Values estimated by a neural network for materials that may not exist (not simulated directly):

ML-r²SCAN+rVV10 run on PdGeTe3 [No. 166] finished: heat of formation = -0.2 eV/atom
ML-DFT (r2SCAN) run on Rb2NaGaAs2 [No. 5] finished: heat of formation = -0.6 eV/atom